Approximate values from a learned model for known or invented materials

* CoAlPt2 (#123): ML-r²SCAN ΔE_f -0.65 eV/atom